# Values estimated by a neural network for possibly hypothetical materials

[ML-r2SCAN] amorphous Sb83La11Hf6 oxide (remark: a learned potential made the glass): static dielectric constant = 16